Surrogate-model predictions

* RuAl(110)/N-terminated tungsten carbide-type TaN(0001) stack: ML-estimated r2SCAN+rVV10 (remark: this method has passed no lab check, and failed one on pairs that react) W_sep 4 J/m²
* I-42m V3S(110) on P4/mmm BaNb4O6(001): ML-estimated r2SCAN+rVV10 W_sep 1.9 J/m²